Q: What does ML-r2SCAN with HSE06's shift give for amorphous Si44Al32Zn24 oxide (remark: a learned potential made the glass; this method failed a lab check)?
A: The predicted Tauc-plot optical bandgap is 4.8 eV.

Q: What does ML-r2SCAN with HSE06's shift give for amorphous Zr47Ga45Ni8 oxide (remark: a learned potential made the glass; this method failed a lab check)?
A: The predicted Tauc-plot optical bandgap is 4.8 eV.